Compound	Symmetry	Case	Functional	Result
ThTe2O6	Pbcn, #60	-	ML-r2SCAN+rVV10	Tr(κL)/3 of the isotopically pure material at 300 K (BTE, r2SCAN functional) 2.16 W/(m K)
Bi3AsS6	Cmc21, #36	at T = 300 K	ML-r2SCAN+rVV10	phonon thermal conductivity of the isotopically pure crystal 0.61 W/(m K)
cubic spinel CuIn5S8	-	temperature: 300	ML-r2SCAN	Tr(κL)/3 of the isotopically pure material at 300 K (BTE, r2SCAN functional) 3.8 W/(m K)
CuSi2N3	Imm2, #44	temperature: 300	ML-r2SCAN	Tr(κL)/3 of the isotopically pure material at 300 K (BTE, r2SCAN functional) 32.1 W/(m K)
KAlAs2S5	P1	-	ML-r2SCAN+rVV10	Tr(κL)/3 of the isotopically pure material at 300 K (BTE, r2SCAN functional) 0.85 W/(m K)
silver aluminate	R-3m, #166	-	ML-r2SCAN	Tr(κL)/3 of the isotopically pure material at 300 K (BTE, r2SCAN functional) 46 W/(m K)
rubidium tetratitanate	C2/m, #12	temperature: 300	ML-r2SCAN	Tr(κL)/3 of the isotopically pure material at 300 K (BTE, r2SCAN functional) 2.67 W/(m K)
CaZn2O3	P3m1, #156	temperature: 300	ML-r2SCAN	Tr(κL)/3 of the isotopically pure material at 300 K (BTE, r2SCAN functional) 13.8 W/(m K)